Neural-network predictions for real and hypothetical materials (not simulated directly):

## Al0.0625Ga0.9375As0.8125P0.1875/In0.125Al0.375Ga0.5As heterostructure grown on In0.375Al0.625As(001)
ML-HSE06 with spin–orbit coupling results
remark: this method failed a lab check
hole barrier from the first layer into the second: 0.2 eV

## Al0.75Ga0.25N/ZnO on AlN(0001)
ML-HSE06 with spin–orbit coupling results
remark: this method failed a lab check
hole barrier from the first layer into the second: -0.8 eV

## Si1−xGex (x = 0.71875)/Pt1−xAsx (x = 0.5625) heterostructure grown on Ge(110)
ML-HSE06 with spin–orbit coupling results
remark: this method failed a lab check
hole barrier from the first layer into the second: 0.4 eV

## ZnxCd1−xSe (x = 0.6875)/Zn0.5625Mg0.4375S0.1875Se0.8125 heterostructure grown on Zn0.75Cd0.25Se(001)
ML-HSE06 with spin–orbit coupling results
remark: this method failed a lab check
hole barrier from the first layer into the second: 0.5 eV

## Ga1−xGex (x = 0.75)/Si1−xGex (x = 0.4375) heterostructure grown on Si0.5Ge0.5(001)
ML-HSE06 with spin–orbit coupling results
remark: this method failed a lab check
hole barrier from the first layer into the second: 0.5 eV

## AlxGa1−xP (x = 0.375)/ZnS heterostructure grown on GaP(001)
ML-HSE06 with spin–orbit coupling results
remark: this method failed a lab check
hole barrier from the first layer into the second: 0.9 eV

## InP1−xSbx (x = 0.375)/AlxGa1−xSb (x = 0.0625) heterostructure grown on GaSb(110)
ML-HSE06 with spin–orbit coupling results
remark: this method failed a lab check
hole barrier from the first layer into the second: -0.4 eV

## InxGa1−xAs (x = 0.4375)/In0.25Al0.75As0.5Sb0.5 heterostructure grown on GaAs(001)
ML-HSE06 with spin–orbit coupling results
remark: this method failed a lab check
hole barrier from the first layer into the second: -0.3 eV

## InxAl1−xP (x = 0.375)/GaP heterostructure grown on GaAs(110)
ML-HSE06 with spin–orbit coupling results
remark: this method failed a lab check
hole barrier from the first layer into the second: -0.5 eV

## Al0.25Ga0.75As0.625P0.375/AlxGa1−xAs (x = 0.625) heterostructure grown on GaAs(001)
ML-HSE06 with spin–orbit coupling results
remark: this method failed a lab check
hole barrier from the first layer into the second: 0.1 eV

## In0.6875Al0.3125As/In0.0625Al0.9375As on InP(001)
ML-HSE06 with spin–orbit coupling results
remark: this method failed a lab check
hole barrier from the first layer into the second: 0.2 eV

## Si0.25Ge0.75/Al0.3125Ga0.6875As on Si0.78125Ge0.21875(110)
ML-HSE06 with spin–orbit coupling results
remark: this method failed a lab check
hole barrier from the first layer into the second: 0.5 eV

## AlxGa1−xP (x = 0.8125)/InxGa1−xP (x = 0.3125) heterostructure grown on InP(001)
ML-HSE06 with spin–orbit coupling results
remark: this method failed a lab check
hole barrier from the first layer into the second: -0.3 eV

## Si0.125Ge0.875/Si0.28125Ge0.59375Sn0.125 on Si(001)
ML-HSE06 with spin–orbit coupling results
remark: this method failed a lab check
hole barrier from the first layer into the second: -0.1 eV

## AlAs1−xSbx (x = 0.8125)/InxGa1−xSb (x = 0.1875) heterostructure grown on InP(001)
ML-HSE06 with spin–orbit coupling results
remark: this method failed a lab check
hole barrier from the first layer into the second: -0.7 eV

## In0.5Ga0.5As0.75P0.25/In0.625Al0.375As0.625P0.375 heterostructure grown on InP(110)
ML-HSE06 with spin–orbit coupling results
remark: this method failed a lab check
hole barrier from the first layer into the second: 0.3 eV

## HgxZn1−xTe (x = 0.5625)/InxAl1−xSb (x = 0.875) heterostructure grown on GaSb(001)
ML-HSE06 with spin–orbit coupling results
remark: this method failed a lab check
hole barrier from the first layer into the second: -0.4 eV

## In0.1875Al0.3125Ga0.5As/AlxGa1−xAs (x = 0.4375) heterostructure grown on AlAs(001)
ML-HSE06 with spin–orbit coupling results
remark: this method failed a lab check
hole barrier from the first layer into the second: 0.1 eV

## ZnS0.9375Te0.0625/ZnS0.6875Se0.3125 on In0.0625Ga0.9375As(001)
ML-HSE06 with spin–orbit coupling results
remark: this method failed a lab check
hole barrier from the first layer into the second: 0.1 eV

## In0.0625Ga0.9375P0.5625Sb0.4375/GaSb on InP(001)
ML-HSE06 with spin–orbit coupling results
remark: this method failed a lab check
hole barrier from the first layer into the second: -0.5 eV

## CdS1−xTex (x = 0.1875)/GaAs1−xSbx (x = 0.6875) heterostructure grown on In0.4375Ga0.5625As(001)
ML-HSE06 with spin–orbit coupling results
remark: this method failed a lab check
hole barrier from the first layer into the second: -1.4 eV

## ZnS1−xTex (x = 0.125)/Al0.5625Ga0.4375As0.8125P0.1875 heterostructure grown on GaAs(001)
ML-HSE06 with spin–orbit coupling results
remark: this method failed a lab check
hole barrier from the first layer into the second: -0.6 eV

## Zn0.5Cd0.5Se/In0.8125Al0.1875As0.0625P0.9375 on InP(001)
ML-HSE06 with spin–orbit coupling results
remark: this method failed a lab check
hole barrier from the first layer into the second: -0.4 eV

## ZnxCd1−xSe (x = 0.375)/In0.625Al0.375As0.9375P0.0625 heterostructure grown on InP(001)
ML-HSE06 with spin–orbit coupling results
remark: this method failed a lab check
hole barrier from the first layer into the second: -0.6 eV

## Si0.75Ge0.25/Si0.1875Ge0.8125 on Si0.5Ge0.5(001)
ML-HSE06 with spin–orbit coupling results
remark: this method failed a lab check
hole barrier from the first layer into the second: -0.5 eV

## InxGa1−xAs (x = 0.6875)/InxAl1−xAs (x = 0.75) heterostructure grown on GaAs(001)
ML-HSE06 with spin–orbit coupling results
remark: this method failed a lab check
hole barrier from the first layer into the second: 0.1 eV

## InxAl1−xP (x = 0.5625)/AlxGa1−xAs (x = 0.75) heterostructure grown on GaAs(110)
ML-HSE06 with spin–orbit coupling results
remark: this method failed a lab check
hole barrier from the first layer into the second: -0.3 eV

## Si0.0625Ge0.9375/Ge on Si(001)
ML-HSE06 with spin–orbit coupling results
remark: this method failed a lab check
hole barrier from the first layer into the second: -0.1 eV

## AlxGa1−xP (x = 0.75)/HgxCd1−xSe (x = 0.3125) heterostructure grown on AlP(001)
ML-HSE06 with spin–orbit coupling results
remark: this method failed a lab check
hole barrier from the first layer into the second: -0.6 eV

## In0.3125Al0.6875As0.9375P0.0625/CdS1−xTex (x = 0.625) heterostructure grown on GaAs(001)
ML-HSE06 with spin–orbit coupling results
remark: this method failed a lab check
hole barrier from the first layer into the second: -0.3 eV

## In0.1875Al0.0625Ga0.75As/AlAs0.875Sb0.125 on Ge(110)
ML-HSE06 with spin–orbit coupling results
remark: this method failed a lab check
hole barrier from the first layer into the second: 0.3 eV

## Si0.0625Ge0.9375/AlAs on Si(001)
ML-HSE06 with spin–orbit coupling results
remark: this method failed a lab check
hole barrier from the first layer into the second: 1.2 eV